Machine-learning estimates, not calculations

{"formula": "Pbcn Mo2C(111) on Pm-3m TbMg(100)", "xc": "surrogate r²SCAN+rVV10", "W_sep [J/m^2]": 3.4}
{"formula": "tetragonal TaRu (101) on top of orthorhombic AlGaN2 (010) [wurtzite (10-10)]", "xc": "surrogate r²SCAN+rVV10", "remark": "this method failed a lab check: work of separation", "W_sep [J/m^2]": 3.2}